Machine-learning estimates, not calculations

| formula | space group | case | functional | remark | result |
|---|---|---|---|---|---|
| tetragonal SrTiO3 | - | single La atom replacing Ti and one N atom in an interstitial position side by side | ML-estimated HSE06 | shallow levels aren't counted | E(+2/+1) − E_VBM 0.82 eV |
| θ-Al2O3 | - | Ca_Al-Mg_Al pair | ML-estimated HSE06 | shallow levels aren't counted | 0/-1 level, VBM-referenced 0.97 eV |
| anatase TiO2 | - | vacancy of O next to interstitial Cl | ML-HSE06 | shallow levels aren't counted | thermodynamic charge transition level (+3/+2) from the valence band 2.43 eV |
| HfSiO4 | I41/amd | nearest-neighbour pair of a single Na atom replacing Hf and the Be_Si substitutional defect | ML-HSE06 | shallow levels aren't counted | transition level above valence band (+2/+1) 0.02 eV |
| hexagonal BN | - | nearest-neighbor pair of a P_N substitution and chlorine in place of one nitrogen atom | ML-predicted HSE06 | shallow levels aren't counted | position of the 0/-1 level above the VBM 5.17 eV |
| zinc-blende ZnSe | F-43m | Al occupying one Zn site and the N interstitial on neighbouring sites | estimated HSE06 | shallow levels aren't counted | thermodynamic +1/0 level above the valence band 0.43 eV |
| wurtzite BeO | - | extra, interstitial O atom beside In substituting for Be | ML-HSE06 | shallow levels aren't counted | ε(+1/-1) above the valence band maximum 4.14 eV |
| m-ZrO2 | - | substitutional potassium on the zirconium sublattice next to magnesium in place of one zirconium atom | surrogate HSE06 | shallow levels aren't counted | transition level above valence band (-3/-5) 2.6 eV |
| silicon | - | interstitial Fe paired with Li occupying one Si site at nearest-neighbour distance | estimated HSE06 | shallow levels aren't counted | 0/-1 ionization level above the VBM 1.03 eV |
| zircon-type ZrSiO4 | - | H_i defect adjacent to Sn substituting for Si | ML-estimated HSE06 | shallow levels aren't counted | +1/-1 thermodynamic level (from VBM) 4.35 eV |
| ceria (CeO2) | Fm-3m | Mn_Ce substitution next to interstitial potassium | ML-predicted HSE06 | shallow levels aren't counted | ε(+1/0) referenced to the valence band edge 1.68 eV |
| monoclinic HfO2 | - | Na_Hf-Sc_Hf pair | ML-predicted HSE06 | shallow levels aren't counted | ε(-1/-2) − E_V 1.25 eV |